Machine-learning estimates, not calculations

β-Ga2O3, single Si atom replacing Ga immediately neighbouring interstitial Fe by ML-predicted HSE06 => pair binding energy for a Fermi level at the conduction band's bottom -0.07 eV
MgO in Fm-3m, nearest-neighbor pair of a H interstitial and substitutional Nb on the Mg sublattice by surrogate HSE06 => complex binding energy for total charge +3 -0.77 eV
wurtzite ZnO, S_O-F_i complex by ML-estimated HSE06 => binding energy for S_O(0) + F_i(-1) → S_O–F_i(-1) 0.15 eV
α-quartz SiO2 in P3221, vacancy left by a missing Si atom immediately neighbouring interstitial Na by ML-estimated HSE06 => binding energy for v_Si(-4) + Na_i(+1) → v_Si–Na_i(-3) 5.39 eV
SiGe, ordered as zinc blende (the real alloy is random), Al on Ge's site next to interstitial N by ML-HSE06 => energy lowering upon pairing, Al_Ge(-1) + N_i(0) → Al_Ge–N_i(-1) 0.45 eV
sphalerite (ZnS), Li_Zn-H_i pair by ML-HSE06 => binding energy with the Fermi level at mid-gap 1.02 eV
2H-AlN, aluminum atom occupying a nitrogen site next to a vacant aluminum site by estimated HSE06 => defect-pair binding energy for Al_N(+1) + v_Al(-3) → Al_N–v_Al(-2) 4.33 eV
Cu2O in Pn-3m, complex of a Ga atom occupying a Cu site and Ga substituting for Cu by estimated HSE06 => binding energy (positive if they attract) (Fermi level at the conduction band's bottom) 0.08 eV
zinc-blende GaP, complex of substitutional Sb on the Ga sublattice and a Ti_Ga substitution by ML-predicted HSE06 => complex binding energy for total charge +2 0.11 eV
crystalline InGaZnO4, with Ga and Zn ordered in rows, gallium in place of one zinc atom beside iron at a gallium site by ML-predicted HSE06 => binding energy for Fe_Ga(-1) + Ga_Zn(+1) → Fe_Ga–Ga_Zn(0) 0.53 eV
anatase TiO2, substitutional Ni on the Ti sublattice beside substitutional Ga on the Ti sublattice by estimated HSE06 => binding energy (Fermi level at the host's own trapped hole's level) 0.59 eV
cubic InP in F-43m, nearest-neighbour configuration of the Cd-on-In substitution and one Na atom in place of a host In atom by ML-HSE06 => binding energy in the neutral charge state 0.46 eV